Estimates, from a fitted model

For each compound: ML-estimated energy gap [eV]; ML-estimated incompressibility [GPa]; ML-estimated volume per atom [Å³ per atom]
SmCa0.04Fe0.96O3 | 2.11 180 11.7
indium monoxide | 1.75 90 17.5
MnC2(SO)2 | 3.40 25 16.7
TbFe3Bi0.08B3.92O12 | 2.50 180 10.0
As2Se7Zr | 1.27 21 26
SbBr2.97Cl0.03 | 3.07 11 34
Sr2AgAsF8 | 4.81 53 15.1
Zn0.7Hg0.3Te | 1.15 47 29
BaLi2HfSe4 [I-42m] | 2.64 33 26
Cs2Ge3MgTe8 | 0.97 15 37
Ag2O4PbSi | 2.59 69 14.8
Zn3(AsSe4)2 | 1.65 30 25
Zn0.86Mn0.14Ga2Se4 [I-42m, No. 121] | 2.32 48 24
La2O9Se2 | 5.30 90 14.0
RbSmS1.99Br0.01 | 3.63 44 28
LaLiSiTe4 | 1.39 27 31